Predictions of a model fitted to DFT for real and hypothetical materials (not simulated directly).

a-Hf0.84Zr0.16O0.86N0.76
functional: ML-r²SCAN+rVV10
remark: a learned potential made the glass
elastic modulus: 164 GPa

a-Zr17Si7N23H53 (at.%, 1.893 g/cm3)
functional: ML-r²SCAN+rVV10
remark: a learned potential made the glass
elastic modulus: 81 GPa

a-SiO2–B2O3–Li2O–P2O5 (60.1 mol% SiO2, 19.6 mol% B2O3, 15.4 mol% Li2O, 4.9 mol% P2O5)
functional: ML-r²SCAN+rVV10
remark: a learned potential made the glass
elastic modulus: 52.8 GPa

amorphous Sn51Al49 oxynitride with 48% N
functional: ML-r²SCAN+rVV10
remark: a learned potential made the glass
elastic modulus: 143 GPa